Machine-learning estimates, not calculations

compound	method	remark	separation work [J/m2]
LiCoO2(10-14)/SnO2(101) stack	ML-r2SCAN+rVV10	-	1.51
Pm-3m Fe<sub>4</sub>N (110)/I4/mcm AgAuF<sub>4</sub> (100) junction	ML-r2SCAN+rVV10	this method failed a lab check: work of separation	3.89